A fitted model's guesses for materials that may not exist

In3RuY4 [Pmm2]; ML-r2SCAN meta-GGA; −ε′/ε″ (633 nm): 0.12
Cu6Mg2Si5 [Pm-3]; ML-r2SCAN meta-GGA; wavelength of the dip in R(λ): 557 nm
B8Fe20Nb3Ti9 [Amm2]; ML-r2SCAN meta-GGA; K: 225 GPa
Cu2LiSn [P63/mmc]; ML-r2SCAN meta-GGA; figure of merit ρλ along the optimal transport axis: 11.8 ×10⁻¹⁶ Ω m²
CCaZr [C2/m]; ML-r2SCAN meta-GGA; longitudinal sound velocity: 5.40 km/s
Co2SiZn [P4/mmm]; ML-r2SCAN meta-GGA; imaginary dielectric function ε2 (interband only) at 1.25 eV: 23.8
B9TaTi5 [Cmcm]; ML-r2SCAN meta-GGA; DOS at EF: 0.211 per eV per atom
CaZnSe2 [Cm], (010) surface, from the bulk band edges; ML-HSE06 hybrid DFT; EA: 2.86 eV
GePRb [C2/m]; ML-r2SCAN+rVV10; electron m* (∥ c): 0.47 m_0
P2Ru3Ta [Pmc21]; ML-r2SCAN meta-GGA; E: 270 GPa
Ni3Sc2Si3Zr [P-6m2]; ML-r2SCAN meta-GGA; calculated density: 5.45 g cm⁻³
B3LiN6Sr4 [Im-3m]; ML-r2SCAN meta-GGA; hole polaron effective mass: 1.92 m_0